Ca4As6O19 (I23, no. 197), (310) surface plane, from the bulk band edges by ML-hybrid DFT (HSE06) → ionization energy 8.44 eV
amorphous Te41Ge27Zr25In7 by ML-r2SCAN+rVV10 (remark: a learned potential made the glass) → Young's modulus 40.8 GPa
amorphous Ga50Se22Te19Al9 by an ML model of a learned potential → density 4.72 g/cm³
bilayer of TaFe2Se2 by ML-r2SCAN+rVV10 (remark: this method failed a lab check) → work of separation 0.358 J/m²